GaAsSb (50% Sb)–In₀.₄₃₇₅Ga₀.₅₆₂₅As₀.₃₁₂₅Sb₀.₆₈₇₅ heterointerface on a (001) InAs substrate / ML-HSE06 + spin-orbit coupling (remark: this method failed a lab check) / band offset CBM(second layer) − CBM(first layer) 0.0 eV
CdZnO (12.5% Cd)–InAlN (18.75% In) heterointerface on a (101̄0) ZnO substrate / ML-HSE06 + spin-orbit coupling (remark: this method failed a lab check) / band offset CBM(second layer) − CBM(first layer) 0.9 eV
In0.5Ga0.5As/In0.6875Al0.3125As0.0625P0.9375 on In0.297Ga0.703As(110) / ML-HSE06 + spin-orbit coupling (remark: this method failed a lab check) / band offset CBM(second layer) − CBM(first layer) 0.6 eV
AlAs0.5625Sb0.4375/In0.1875Al0.3125Ga0.5Sb on GaAs(001) / ML-HSE06 + spin-orbit coupling (remark: this method failed a lab check) / band offset CBM(second layer) − CBM(first layer) 0.0 eV
AlGaSb (18.75% Al)–In₀.₂₅Ga₀.₇₅P₀.₁₂₅Sb₀.₈₇₅ heterointerface on a (001) In₀.₅Al₀.₅As substrate / ML-HSE06 + spin-orbit coupling (remark: this method failed a lab check) / band offset CBM(second layer) − CBM(first layer) -0.2 eV
InAlP (87.5% In)–InAlSb (50% In) heterointerface on a (110) Hg₀.₁₈₇₅Mg₀.₈₁₂₅Se substrate / ML-HSE06 + spin-orbit coupling (remark: this method failed a lab check) / band offset CBM(second layer) − CBM(first layer) 0.5 eV
In0.0625Al0.3125Ga0.625P/Al0.0625Ga0.9375As0.5625Sb0.4375 on GaAs0.6P0.4(001) / ML-HSE06 + spin-orbit coupling (remark: this method failed a lab check) / band offset CBM(second layer) − CBM(first layer) 0.1 eV
AlAsP (25% P)–InGaAs (6.25% In) heterointerface on a (001) AlAs substrate / ML-HSE06 + spin-orbit coupling (remark: this method failed a lab check) / band offset CBM(second layer) − CBM(first layer) -0.1 eV
Hg0.125Zn0.375Mg0.5S0.4375Se0.5625/Zn0.8125Mg0.1875S0.875Te0.125 on In0.75Al0.25As(001) / ML-HSE06 + spin-orbit coupling (remark: this method failed a lab check) / band offset CBM(second layer) − CBM(first layer) 0.2 eV
InGaAs (50% In)–In₀.₀₆₂₅Al₀.₃₇₅Ga₀.₅₆₂₅As heterointerface on a (001) GaAs substrate / ML-HSE06 + spin-orbit coupling (remark: this method failed a lab check) / band offset CBM(second layer) − CBM(first layer) 0.6 eV
In0.4375Ga0.5625As0.9375Sb0.0625/Al0.75Ga0.25As on GaAs(001) / ML-HSE06 + spin-orbit coupling (remark: this method failed a lab check) / band offset CBM(second layer) − CBM(first layer) 0.6 eV
In₀.₆₂₅Ga₀.₃₇₅As₀.₅₆₂₅P₀.₄₃₇₅–AlSb heterointerface on a (001) GaAs₀.₅₆₂₅Sb₀.₄₃₇₅ substrate / ML-HSE06 + spin-orbit coupling (remark: this method failed a lab check) / band offset CBM(second layer) − CBM(first layer) 0.7 eV